Approximate values from a learned model for real and hypothetical materials (not first-principles results):

RbLi3Ca6Cd2Se10 in P-1 by ML-r2SCAN+rVV10 -> zero-point vibrational energy (ZPVE) 29.2 meV atom⁻¹
CuMnO3 in P-1 by ML-r2SCAN+U -> zero-point vibrational energy (ZPVE) 72.7 meV atom⁻¹
Ge2(BF4)F3 in Pnma by ML-r2SCAN+rVV10 -> zero-point vibrational energy (ZPVE) 63.7 meV atom⁻¹
Ge2HfMnO16Ti4 in I-42m, #121 by ML-r2SCAN meta-GGA -> zero-point vibrational energy (ZPVE) 76 meV atom⁻¹
Lu3Al2Ag2Rh3O13 in Pnma by ML-r2SCAN+U -> zero-point vibrational energy (ZPVE) 67.5 meV atom⁻¹
F12P2Zn in P-1, #2 by ML-r2SCAN+rVV10 -> zero-point vibrational energy (ZPVE) 77 meV atom⁻¹
IrO8RhSr2 in P-1, #2 by ML-r2SCAN+U -> zero-point vibrational energy (ZPVE) 64.4 meV atom⁻¹
C2H3KS3 in P21/c, #14 by ML-r2SCAN+rVV10 -> zero-point vibrational energy (ZPVE) 142 meV atom⁻¹
Sm2Ti2O7 (samarium dititanate) in P-6m2, #187 by ML-r2SCAN meta-GGA -> zero-point vibrational energy (ZPVE) 64.3 meV atom⁻¹
HfO23Sb7Sc21 in Cc, #9 by ML-r2SCAN meta-GGA -> zero-point vibrational energy (ZPVE) 56.0 meV atom⁻¹
GeMnSr in P63/mmc, #194 by ML-r2SCAN meta-GGA -> zero-point vibrational energy (ZPVE) 24.9 meV atom⁻¹
Li4N2O6Sr in P-1, #2 by ML-r2SCAN+rVV10 -> zero-point vibrational energy (ZPVE) 82 meV atom⁻¹
Ge4HLiN8Sr4 in P4nc, #104 by ML-r2SCAN meta-GGA -> zero-point vibrational energy (ZPVE) 75 meV atom⁻¹
NiO2Rb in C2/m, #12 by ML-r2SCAN meta-GGA -> zero-point vibrational energy (ZPVE) 56.5 meV atom⁻¹
AlS (aluminum monosulfide) in R-3m, #166 by ML-r2SCAN+rVV10 -> zero-point vibrational energy (ZPVE) 51.6 meV atom⁻¹
Ir3O12S2Sb in P21212, #18 by ML-r2SCAN+rVV10 -> zero-point vibrational energy (ZPVE) 84 meV atom⁻¹
ZnBr2 (zinc dibromide) in R-3m, #166 by ML-r2SCAN+U+rVV10 -> zero-point vibrational energy (ZPVE) 21.7 meV atom⁻¹
B2K2Se7 in C2/c, #15 by ML-r2SCAN+rVV10 -> zero-point vibrational energy (ZPVE) 40.2 meV atom⁻¹
Tl4As2O9 in Pbam by ML-r2SCAN meta-GGA -> zero-point vibrational energy (ZPVE) 58.2 meV atom⁻¹
BiGaO6Ti in P312, #149 by ML-r2SCAN meta-GGA -> zero-point vibrational energy (ZPVE) 66.7 meV atom⁻¹
Co12Cr2NbTa in P6422, #181 by ML-r2SCAN meta-GGA -> zero-point vibrational energy (ZPVE) 36.6 meV atom⁻¹
Sr2Au15O32 in R-3 by ML-r2SCAN meta-GGA -> zero-point vibrational energy (ZPVE) 62.9 meV atom⁻¹
Sr2AsI in R-3m by ML-r2SCAN+rVV10 -> zero-point vibrational energy (ZPVE) 19.4 meV atom⁻¹
AgFeNi24O28Sb2 in I-42d, #122 by ML-r2SCAN+U -> zero-point vibrational energy (ZPVE) 60.1 meV atom⁻¹
SrSO4 (strontium sulfate) in Cmce, #64 by ML-r2SCAN meta-GGA -> zero-point vibrational energy (ZPVE) 88 meV atom⁻¹
Ag2CdGeS3Se in Pc, #7 by ML-r2SCAN+rVV10 -> zero-point vibrational energy (ZPVE) 31.0 meV atom⁻¹
YN (yttrium mononitride) in P63/mmc, #194 by ML-r2SCAN meta-GGA -> zero-point vibrational energy (ZPVE) 57.6 meV atom⁻¹
BaGeS4Si in P21/m, #11 by ML-r2SCAN+rVV10 -> zero-point vibrational energy (ZPVE) 41.5 meV atom⁻¹
CaS4Sr3 in Pm-3m, #221 by ML-r2SCAN+rVV10 -> zero-point vibrational energy (ZPVE) 31.1 meV atom⁻¹
GdMg2O8RuSr2 in P4/mbm, #127 by ML-r2SCAN meta-GGA -> zero-point vibrational energy (ZPVE) 60.3 meV atom⁻¹
CuFe3Na3O8 in R-3m, #166 by ML-r2SCAN+U -> zero-point vibrational energy (ZPVE) 62.7 meV atom⁻¹
Ag2ZnGeTe2Se2 in Fmm2 by ML-r2SCAN+rVV10 -> zero-point vibrational energy (ZPVE) 22.8 meV atom⁻¹